Estimates for ideal, clean interfaces

formula & theory & remark & work of separation [J/m²] \\
\hline
Nb$_3$B$_4$ (001) with a Nb$_2$Se$_3$ (10$\bar{1}$) overlayer & estimated r²SCAN+rVV10 & - & 2.2 \\
Ru$_2$Si (100) with a Mg (0001) overlayer & estimated r²SCAN+rVV10 & - & 3.4 \\
P63/mmc Ta2GaC(0001) on I41/amd HfSiO4(101) & estimated r²SCAN+rVV10 & this method failed a lab check: work of separation & 1.7 \\
ScSe (100) with a Mg (10$\bar{1}$1) overlayer & estimated r²SCAN+rVV10 & - & 0.8 \\
BaSnO$_3$ (100) with a TlBr (110) overlayer & estimated r²SCAN+rVV10 & - & 0.6 \\
TiH$_2$ (101) with a ZrSi$_2$ (010) overlayer & estimated r²SCAN+rVV10 & - & 2.6 \\
SrCl$_2$ (111) with a Pd$_5$B$_2$ (201) overlayer & estimated r²SCAN+rVV10 & this method failed a lab check: work of separation & 0.6 \\
CuMnAs (001) with a Ta$_3$AlC$_2$ (0001) overlayer & estimated r²SCAN+rVV10 & - & 4.3 \\
CsPbF$_3$ (110) with a Nb$_3$S$_4$ (10$\bar{1}$0) overlayer & estimated r²SCAN+rVV10 & this method failed a lab check: work of separation & 0.8 \\
SnO$_2$ (100) with an ε-GaSe (0001) overlayer & estimated r²SCAN+rVV10 & - & 0.3 \\
YH$_2$ (111) with a Ni$_2$In$_3$ (01$\bar{1}$1) overlayer & estimated r²SCAN+rVV10 & - & 1.5 \\
Ir$_4$Si$_5$ (001) with an Er (0001) overlayer & estimated r²SCAN+rVV10 & - & 4.2 \\
P63/mmc MgMoN2(0001) on Pnma Ca2Ge(100) & estimated r²SCAN+rVV10 & - & 2.2 \\
ferroelectric orthorhombic HfO$_2$ (100) with a Ru$_2$Si (010) overlayer & estimated r²SCAN+rVV10 & this method failed a lab check: work of separation & 1.5 \\
I41/amd Sn(100) on Pnma Ca3SiO(110) & estimated r²SCAN+rVV10 & this method failed a lab check: work of separation & 1.2 \\
P2/c InNbO4(010) on P63mc BeO(0001)A & estimated r²SCAN+rVV10 & - & 1.3 \\
Fd-3m LuRh2(110) on Fd-3m HfW2(110) & estimated r²SCAN+rVV10 & - & 5.8 \\
Co$_2$MnGa (110) with a tetragonal YSi$_2$ (001) overlayer & estimated r²SCAN+rVV10 & - & 3.3 \\
Y (0001) coating on B-ended W$_2$B (001) & estimated r²SCAN+rVV10 & this method has passed no lab check, and failed one on pairs that react & 3.5 \\
YGe (001) with a MgPd (111) overlayer & estimated r²SCAN+rVV10 & - & 2.6 \\
Pt$_3$Sn (111) coating on NaTaO$_3$ (001) & estimated r²SCAN+rVV10 & this method failed a lab check: a work of adhesion's change between two substrates & 0.8 \\
InTe (100) with a HfB$_2$ (10$\bar{1}$1) overlayer & estimated r²SCAN+rVV10 & - & 1.5 \\
Fm-3m Pt(111) on F-43m InSb(110) & estimated r²SCAN+rVV10 & this method failed a lab check: work of separation & 2.3 \\
TmNiSb (100) with a NiSi (001) overlayer & estimated r²SCAN+rVV10 & this method failed a lab check: work of separation & 2.5 \\
HfB$_2$ (10$\bar{1}$1) with an In (001) overlayer & estimated r²SCAN+rVV10 & - & 1.8 \\
P42/mnm IrO2(101) on P4/mmm TiAl(101) & estimated r²SCAN+rVV10 & - & 5.2 \\
Bi$_2$O$_2$Te (112) with an Ir$_2$P (111) overlayer & estimated r²SCAN+rVV10 & this method failed a lab check: work of separation & 1.5 \\
NiGe (101) with a HfRu (111) overlayer & estimated r²SCAN+rVV10 & - & 4.1 \\
ZnAl$_2$S$_4$ (110) with a hexagonal CdS (11$\bar{2}$0) overlayer & estimated r²SCAN+rVV10 & - & 0.6 \\
Re(0001) on OsO2(110) (rutile structure) & estimated r²SCAN+rVV10 & this method has passed no lab check, and failed one on pairs that react & 2.9 \\
MoSi$_2$ (001) with a Ta$_4$N$_5$ (001) overlayer & estimated r²SCAN+rVV10 & - & 2.3 \\
tetragonal GeO$_2$ (100) with a BiF$_3$ (100) overlayer & estimated r²SCAN+rVV10 & - & 0.8 \\